Within ML-r²SCAN, CuBe₂LaS₄ (space group I-42m) (remark: without LO-TO splitting) is found to have a top optical phonon of 518 cm⁻¹.
Within ML-r²SCAN, TiZn₄ (space group I4/m) (remark: without LO-TO splitting) is found to have a top optical phonon of 250 cm⁻¹.
Within ML-r²SCAN, Y3TeO6(BO3) (space group P63) (remark: without LO-TO splitting) is found to have a top optical phonon of 1294 cm⁻¹.
Within ML-r²SCAN, Ca₄Zr₄SnGe₇O₂₈ (space group P1) (remark: without LO-TO splitting) is found to have a top optical phonon of 867 cm⁻¹.